Surrogate-model predictions

When P4₂/mnm IrO₂(100)/Cmcm CaTi₂O₄(021) is calculated with ML-estimated r2SCAN+rVV10, the work of interfacial separation is 5 J m-2.
When Ni(001) deposited on NbO(110) (niobium monoxide structure) is calculated with ML-estimated r2SCAN+rVV10 (remark: this method has passed no lab check, and failed one on pairs that react), the work of separation (WoS) is 3.8 J m-2.